Machine-learning estimates, not calculations

formula	symmetry	system	functional	remark	result
monoclinic hafnium(IV) oxide	P21/c	B_Hf–Mo_Hf pair	surrogate HSE06	shallow levels aren't counted	transition level ε(-1/-2) measured from the VBM 4.72 eV
wurtzite aluminium nitride	P63mc	W_Al–Al_i pair	ML-predicted HSE06	shallow levels aren't counted	transition level ε(+1/0) measured from the VBM 4.04 eV
3C-carborundum	F-43m	Pt_Si–Na_i pair	surrogate HSE06	shallow levels aren't counted	transition level ε(+1/0) measured from the VBM 0.63 eV
argutite (germanium(IV) oxide)	-	Li_Ge–Zn_Ge pair	ML-predicted HSE06	shallow levels aren't counted	transition level ε(-1/-2) measured from the VBM 1.54 eV
beta-trisilicon tetranitride	P63/m	Na_Si–Ti_Si pair	ML-predicted HSE06	shallow levels aren't counted	transition level ε(+1/0) measured from the VBM 0.46 eV
InGaZnO4 (indium gallium zinc oxide)	P2/m	As_O–La_In pair, ordered alloy phase	surrogate HSE06	shallow levels aren't counted	transition level ε(+5/+3) measured from the VBM 0.82 eV
diamond cubic Si	Fd-3m	vanadium (V, which isn't a vacancy) on Si's site next to interstitial vanadium (V, which isn't a vacancy)	ML-predicted HSE06	shallow levels aren't counted	transition level ε(+2/+1) measured from the VBM 0.03 eV
theta-aluminum(III) oxide	-	B_Al–Sc_Al pair	surrogate HSE06	shallow levels aren't counted	transition level ε(+1/0) measured from the VBM 0.72 eV
HfZrO4 (hafnium zirconate)	Pc	B_Zr–Sc_Hf pair, ordered alloy phase	surrogate HSE06	shallow levels aren't counted	transition level ε(0/-2) measured from the VBM 1.48 eV
baddeleyite (zirconium(IV) oxide)	-	Ga_Zr–Mo_Zr pair	estimated HSE06	shallow levels aren't counted	transition level ε(0/-1) measured from the VBM 3.5 eV
2H-tungsten(IV) sulfide	-	Be_W–Mn_W pair	estimated HSE06	shallow levels aren't counted	transition level ε(0/-1) measured from the VBM 0.16 eV
cubic scandium sesquioxide	-	C_O–Re_Sc pair	surrogate HSE06	shallow levels aren't counted	transition level ε(+6/+4) measured from the VBM 1.96 eV
wurtzite gallium mononitride	P63mc	In_Ga–Ti_Ga pair	ML-predicted HSE06	shallow levels aren't counted	transition level ε(+1/0) measured from the VBM 2.88 eV
ZB gallium monoarsenide	-	Cu_Ga–Co_i pair	ML-estimated HSE06	shallow levels aren't counted	transition level ε(0/-1) measured from the VBM 0.23 eV
diamond-cubic Ge	Fd-3m	interstitial Mn next to interstitial O	ML-HSE06	shallow levels aren't counted	transition level ε(+2/+1) measured from the VBM 0.12 eV